Q: What does ML-r²SCAN+rVV10 with HSE06 band edges give for an orthorhombic Sb2Se3(100)/cubic C(111) heterostructure?
A: The valence-band edge of Sb2Se3 above that of C is 0.8 eV.

Task: estimate the ML-r²SCAN+rVV10 result for monolayer SnS supported on ZrC(100).
Answer: unrelaxed separation energy per unit area 0.9 J/m²

Task: estimate the ML-r²SCAN with HSE06 band edges result for a vacancy on the vanadium sublattice (v_{V}) in CaO8V2Zr in I-4m2 (optimal growth conditions for forming the defect) (remark: further charges may be stable).
Answer: formation energy with the Fermi level at midgap 6.3 eV

Task: estimate the ML-DFT-r2SCAN result for the (001) surface of Sr3Mg2Sn2N6 in C2/c.
Answer: ionisation energy 3.3 eV

Q: What does ML-DFT-r2SCAN give for the (10-13) facet of Al2Ta in P63/mmc?
A: The surface formation energy is 1.6 J/m².

Task: estimate the ML-r²SCAN+rVV10 with HSE06 band edges result for a monoclinic TiS3(10-1)/hexagonal BN(0001) heterostructure, fit 2.
Answer: valence-band edge of TiS3 above that of BN 1.2 eV

Q: What does ML-r²SCAN+rVV10 give for In6Sb7Te87 glass (remark: a learned potential made the glass)?
A: The E_form is 0.0 eV per atom.

Task: estimate the ML-r²SCAN with HSE06 band edges result for Zr on Sc's site in Sr2BiScO6 in P21/c (remark: further charges may be stable).
Answer: (1+/0) level relative to the valence band maximum 3.3 eV

Q: What does ML-DFT-r2SCAN give for BeTiV in Pmmn?
A: The predicted bandgap energy is 0.0 eV.

Task: estimate the ML-r²SCAN+rVV10 result for the (110) surface of Bi3GaSe6 in Cmc21.
Answer: ionisation energy 5.6 eV

Task: estimate the ML-DFT-r2SCAN result for Ba6GdHf3Sc3O18 in Cc.
Answer: total (electronic + ionic) dielectric constant 35

Task: estimate the ML-DFT-r2SCAN result for dilute-limit Sc incorporation in elemental rhodium.
Answer: solution energy relative to the elemental solute -2.4 eV